Surrogate-model predictions

ML-predicted r²SCAN+rVV10 run on MoP(101̄1)/LiGa(111) finished: interfacial work of separation = 1.98 J/m2